compound, space group, functional, F_vib including zero-point energy at 100 K [meV atom⁻¹]
BaMgVF6, P-31c, ML-r2SCAN+U, 45.0
ZnSbO3, R3, ML-DFT (r2SCAN), 55.7
Sr5GeP2, P21/c, ML-DFT (r2SCAN), 17.0
MgGa2SeS3, P1, ML-DFT (r2SCAN), 37.3
BaMg, Cmcm, ML-DFT (r2SCAN), 7.6
Sc3SbO7, C2221, ML-DFT (r2SCAN), 69.2
AcGeO3, P63cm, ML-r2SCAN+U, 54.7
Na4IrSbO6, Cm, ML-DFT (r2SCAN), 59.0
ordered SiTe1.5Se0.5, P3m1, ML-r2SCAN+rVV10, 23.1
Sc5Ga2AgS17, Pm, ML-r2SCAN+rVV10, 39.1
Ca5Ga2P6, Pbam, ML-DFT (r2SCAN), 36.1
FeSeTe, P63mc, ML-DFT (r2SCAN), 21.4
SrMgAsF, P4/nmm, ML-DFT (r2SCAN), 31.5
apatite-type Ca5(PO4)3Br, -, ML-DFT (r2SCAN), 77.8
Ba7Ti2Ta4O21, R-3m, ML-DFT (r2SCAN), 55.7